Task: estimate the ML-r²SCAN+rVV10 result for Pt(111) bonded to α-MoB-type WB(112) (remark: this method failed a lab check).
Answer: work of interfacial separation per unit area 4.37 J/m2

Task: estimate the ML model of a dielectric-dependent hybrid + SOC result for La0.5Bi0.5Al0.75Sc0.25O3/BaZr0.5Ge0.5O3 on KTaO3(001) (remark: this method failed a lab check).
Answer: barrier height for electrons going from La0.5Bi0.5Al0.75Sc0.25O3 to BaZr0.5Ge0.5O3 1.40 eV

Q: What does ML-r²SCAN with hybrid band edges give for amorphous Al0.8Zn0.2O1.4 on Ge7Sn (remark: a learned potential made the glass; this method failed a lab check)?
A: The barrier height for electrons going from Ge7Sn to Al0.8Zn0.2O1.4 is 2.59 eV.

Task: estimate the ML-r²SCAN with HSE06's shift result for a-Ge19As40Se41 (at.%) (remark: a learned potential made the glass; this method failed a lab check).
Answer: estimated Tauc band gap 1.25 eV